BrNTi in P4/nmm, 300 K by ML-r²SCAN+rVV10 → median vg of heat-carrying phonons 3.2 km s⁻¹
Zn2NiSO6 in C2/c by ML-r²SCAN+U → magnetisation μ0M 0.00 T